tetragonal TiVPt$_2$ [P4/mmm] by ML-DFT-r2SCAN → Im ε$_{inter}$ at ħω = 5 eV 11
orthorhombic CaPtGe$_2$ [Cmcm] by ML-DFT-r2SCAN → Im ε$_{inter}$ at ħω = 5 eV 7.4
monoclinic LaPd$_3$Ag$_9$ [C2/m] by ML-DFT-r2SCAN → Im ε$_{inter}$ at ħω = 5 eV 4.6
orthorhombic AuAl$_5$Pt$_2$ [Pbam] by ML-DFT-r2SCAN → Im ε$_{inter}$ at ħω = 5 eV 6.7
orthorhombic Ba$_4$La$_{26}$Ag$_6$Pd [Cmmm] by ML-DFT-r2SCAN → Im ε$_{inter}$ at ħω = 5 eV 3.6
tetragonal Ca$_6$Al$_2$N [I4/mmm] by ML-DFT-r2SCAN → Im ε$_{inter}$ at ħω = 5 eV 3.6
tetragonal BaCu$_4$Al$_2$ [I4/mcm] by ML-DFT-r2SCAN → Im ε$_{inter}$ at ħω = 5 eV 5.5
rhombohedral Mg$_4$Pt$_2$Au [R-3m] by ML-DFT-r2SCAN → Im ε$_{inter}$ at ħω = 5 eV 3.8